HfN(100)–Sb$_2$Te$_3$ monolayer interface by ML-r2SCAN+rVV10 -> work of adhesion W$_{adh}$ for rigid separation 1.57 J/m²
monolayer GeSe on ZrC(100) by ML-r2SCAN+rVV10 -> work of adhesion W$_{adh}$ for rigid separation 1.03 J/m²
monolayer PdS2 on AuAl2(111) by ML-r2SCAN+rVV10 -> work of adhesion W$_{adh}$ for rigid separation 1.42 J/m²
Ag(111)–antimonene monolayer interface by ML-r2SCAN+rVV10 -> work of adhesion W$_{adh}$ for rigid separation 0.90 J/m²
monolayer HfSe2 on Au(110) by ML-r2SCAN+rVV10 -> work of adhesion W$_{adh}$ for rigid separation 0.74 J/m²
Al(111)–PtS$_2$ monolayer interface by ML-r2SCAN+rVV10 -> work of adhesion W$_{adh}$ for rigid separation 0.77 J/m²
TaSe$_2$–GaTe monolayer interface by ML-r2SCAN+rVV10 -> work of adhesion W$_{adh}$ for rigid separation 0.26 J/m²
TiSe$_2$–MoSSe monolayer (Se side down) interface by ML-r2SCAN+rVV10 -> work of adhesion W$_{adh}$ for rigid separation 0.28 J/m²
ZrTe$_2$–MoSi$_2$N$_4$ monolayer interface by ML-r2SCAN+rVV10 -> work of adhesion W$_{adh}$ for rigid separation 0.28 J/m²
TaSe$_2$–ZrNCl monolayer interface by ML-r2SCAN+rVV10 -> work of adhesion W$_{adh}$ for rigid separation 0.23 J/m²
monolayer InSe on CoSi2(111) by ML-r2SCAN+rVV10 -> work of adhesion W$_{adh}$ for rigid separation 0.32 J/m²
Ti$_2$CCl$_2$–BiOBr monolayer interface by ML-r2SCAN+rVV10 -> work of adhesion W$_{adh}$ for rigid separation 0.23 J/m²
Ir(111)–arsenene monolayer interface by ML-r2SCAN+rVV10 -> work of adhesion W$_{adh}$ for rigid separation 1.99 J/m²
Ag(100)–WSi$_2$N$_4$ monolayer interface by ML-r2SCAN+rVV10 -> work of adhesion W$_{adh}$ for rigid separation 0.43 J/m²
graphite–BiOCl monolayer interface by ML-r2SCAN+rVV10 -> work of adhesion W$_{adh}$ for rigid separation 0.25 J/m²
monolayer SnSe on Mo(110) by ML-r2SCAN+rVV10 -> work of adhesion W$_{adh}$ for rigid separation 3.83 J/m²